Estimated by a model fitted to DFT

We ran ML-estimated HSE06 on the nearest-neighbour pair of Mg substituting for B and the C_As substitutional defect in zinc-blende BAs and found that its energy released by the reaction C_As(-1) + Mg_B(-1) → C_As–Mg_B(-2) is 0.2 eV.